# A fitted model's guesses

We ran ML-r2SCAN+U on Cr$_2$F$_6$KO$_4$P (space group P2$_1$) and found that its ΔH$_f$ is -2.64 eV per atom.